A fitted model's guesses for real and hypothetical materials (not simulated directly):

formula & symmetry & theory & static dielectric constant ε$_{0}$ \\
\hline
Ag2MgSiS4 & Pc & ML-r2SCAN & 7.7 \\
CeGeScO$_{5}$ & P2$_{1}$/m, #11 & ML-r2SCAN+U and HSE06 & 15.3 \\